Estimates, from a fitted model

For each compound: ML-estimated band gap [eV]; ML-estimated formation energy [eV/atom]
Na0.6Li0.4PO3 is 7.54 -2.55
MnNi2O4 is 1.85 -1.59
As2BaNb2O11 is 3.37 -2.39
BaCs2Se11Ta2 is 1.59 -1.00
Bi7Te9Y2 is 0.19 -0.52
Pnma LaS3Y is 2.32 -2.42
KTbGeSe4 is 2.19 -1.29
GdKSe2 is 3.10 -1.98
CsGdSe2 is 3.07 -1.98
Sb2S0.7Se2.3 is 1.22 -0.26
SnSe0.9I0.1 is 0.92 -0.42
ordered Cs0.5K0.5PSe4 is 2.29 -0.56
NdCsF4 is 9.78 -3.94
C2/m GeSb is 0.71 -0.02
Zn1.007Te0.945Sb0.048As0.001 is 2.08 -0.58
HgBr0.1Cl0.9 is 3.22 -0.67
Nd0.12Sb1.88O3 is 3.26 -1.60
CaIr0.12Pd0.88O3 is 0.94 -1.72
P21/m AlBiIn2S6 is 1.75 -0.76
PtS6Zr2 is 1.35 -1.31
Al0.96Ga0.04P is 2.50 -0.79
Al10Ba8Cr12O41 is 2.82 -2.96
R3 F3O4PPd3 is 2.14 -1.58
Na2S3Sn is 2.73 -1.01
Mn0.54Be0.46SiN2 is 4.05 -1.19
Er2ZrS5 is 1.53 -2.12
CaFe2O6 is 0.78 -1.70
CuGa0.76In0.24Te2 is 1.21 -0.35
Cd0.47Hg0.53Se is 0.70 -0.45
CsEuCl2.82F0.18 is 2.93 -2.63
Ge1.75Si0.25N3H is 3.99 -0.38
CoGa2Se4 is 1.86 -0.65